# Values estimated by a neural network for real and hypothetical materials

crystal & symmetry & case & functional & remark & IP [eV] \\
\hline
SrFr3Al4Te6 & C2/m & (10-1) surface & ML-r2SCAN+rVV10 & - & 3.59 \\
NbVO5 & P42/m & (001) surface & ML-r2SCAN & - & 8.86 \\
AgLu$_2$RbSe$_4$(130) slab & Cmcm & - & ML-r2SCAN+rVV10 & - & 4.71 \\
MgMn3Al8O16 & P-4m2 & (110) surface & ML-r2SCAN & - & 4.48 \\
CsErTe$_2$(10$\bar{1}$4) slab & R$\bar{3}$m & - & ML-r2SCAN+rVV10 & 4f levels left out & 4.40 \\
CuO$_2$Pd(120) slab & Pmna & - & ML-r2SCAN+U & - & 5.60 \\
GeO$_2$ (germanium(IV) oxide) & Ibam & (010) surface plane & ML-r2SCAN & - & 8.71 \\
In2RuO5 & C2/c & (100) surface & ML-r2SCAN & - & 5.09 \\